Properties predicted by machine learning for possibly hypothetical materials.

1. BaRh6Ga12 (R-3m): ML-DFT (r2SCAN) r.m.s. Fermi speed 4.84 ×10⁵ m/s
2. Sr2MgPt4Sn3 (P-4m2): ML-DFT (r2SCAN) r.m.s. Fermi speed 5.77 ×10⁵ m/s
3. La2Rh3Pd3 (Pmmm): ML-DFT (r2SCAN) r.m.s. Fermi speed 4.53 ×10⁵ m/s
4. Fe2CoPd9 (Pmm2): ML-DFT (r2SCAN) r.m.s. Fermi speed 4.58 ×10⁵ m/s
5. LaCoSn2 (P4/nmm): ML-r2SCAN+rVV10 r.m.s. Fermi speed 4.18 ×10⁵ m/s
6. Sr2Pt4SnSb3 (P3m1): ML-DFT (r2SCAN) r.m.s. Fermi speed 6.23 ×10⁵ m/s
7. ScCoPdSn (P4/nmm): ML-DFT (r2SCAN) r.m.s. Fermi speed 5.11 ×10⁵ m/s
8. Sr3Co2 (C2/c): ML-DFT (r2SCAN) r.m.s. Fermi speed 2.32 ×10⁵ m/s
9. MgU2Sb (R-3m): ML-r2SCAN+rVV10 r.m.s. Fermi speed 2.37 ×10⁵ m/s
10. TiPt6Te2 (P-62m): ML-DFT (r2SCAN) r.m.s. Fermi speed 3.26 ×10⁵ m/s
11. Sr3Au7Pt2 (R-3m): ML-DFT (r2SCAN) r.m.s. Fermi speed 5.75 ×10⁵ m/s
12. Ti3Ag (P4/nmm): ML-DFT (r2SCAN) r.m.s. Fermi speed 2.93 ×10⁵ m/s
13. YRu (Pm-3m): ML-DFT (r2SCAN) r.m.s. Fermi speed 7.37 ×10⁵ m/s
14. YGaPt (Pnma): ML-DFT (r2SCAN) r.m.s. Fermi speed 4.95 ×10⁵ m/s
15. Cr4Si3GeS4 (Amm2): ML-DFT (r2SCAN) r.m.s. Fermi speed 3.00 ×10⁵ m/s
16. Mg5Cu6Zn (Immm): ML-DFT (r2SCAN) r.m.s. Fermi speed 11.2 ×10⁵ m/s
17. Ca3ZrSc6Sn6 (P63/mcm): ML-DFT (r2SCAN) r.m.s. Fermi speed 2.40 ×10⁵ m/s
18. LiTi4Se7 (P63/mmc): ML-DFT (r2SCAN) r.m.s. Fermi speed 2.32 ×10⁵ m/s
19. Ca2IrCu (Amm2): ML-DFT (r2SCAN) r.m.s. Fermi speed 4.09 ×10⁵ m/s
20. AgCoGaSi2 (I-4m2): ML-DFT (r2SCAN) r.m.s. Fermi speed 5.48 ×10⁵ m/s
21. Sr3Mn2ReN5 (I4/mmm): ML-DFT (r2SCAN) r.m.s. Fermi speed 2.43 ×10⁵ m/s
22. TiRh5Ga4 (P4/mmm): ML-DFT (r2SCAN) r.m.s. Fermi speed 4.61 ×10⁵ m/s
23. YCu3Zn2 (Cmmm): ML-DFT (r2SCAN) r.m.s. Fermi speed 6.56 ×10⁵ m/s
24. Ni5Ga2Al (Pbam): ML-DFT (r2SCAN) r.m.s. Fermi speed 3.41 ×10⁵ m/s